Estimates for ideal, clean interfaces

| Compound | Functional | Work of separation [J/m²] |
|---|---|---|
| cobalt aluminide (110) (Pm-3m)/strontium(10-10) (P63/mmc) | estimated r2SCAN+rVV10 | 2.04 |
| cadmium telluride (110) (F-43m)/rubidium oxide (110) (Fm-3m) | estimated r2SCAN+rVV10 | 0.94 |